Estimates, from a fitted model

For each compound: ML-estimated transverse sound velocity [km/s]; ML-estimated fusion temperature [kelvins]; ML-estimated bulk modulus [GPa]; ML-estimated enthalpy of formation [eV/atom]
GaZrSc is 3.20 1769 89 -0.58
B2Te9P8 is 1.60 656 17.5 0.01
SrCo1.08Ni0.92As2 is 2.30 1311 65 -0.65
P0.06Ne0.94 is 1.34 45.3 2.46 -1.32
Ni4Sb1.8Sn10.2 is 2.18 897 86 -0.20
AlBa is 2.09 1090 26.5 -0.25
Tb0.0658Tm0.7562Nb0.272Al0.906 is 2.73 1546 85 -0.44
Ga2Mg3Si3O12 is 4.50 1888 163 -2.97
Pr2BaSe4 is 2.15 1820 55 -2.25
Fe0.95Ni0.05 is 3.07 1619 153 0.02
Ni2TiBaSb2 is 2.24 1431 66 -0.73
LiBNi3 is 3.29 1326 147 -0.24
O4Ge is 2.39 500 19.8 -0.83
Ti2Zr is 2.56 1720 98 -0.04
Nb2SeSb0.08Ga0.92 is 2.87 1698 135 -0.62
CeGeRh3 is 2.27 1617 149 -0.83